# Output of a DFT surrogate (not simulated directly)

When the (023) surface of LaCoOS (space group Cmme) (from the bulk band edges) is calculated with ML-r²SCAN, the E<sub>vac</sub> − E<sub>VBM</sub> is 3.57 eV.